Estimated by a model fitted to DFT

crystal & functional & work of separation per unit area [J/m²] \\
\hline
cubic TiRu(110)/fcc Cu(111) interface & ML-r²SCAN+rVV10 & 3.8 \\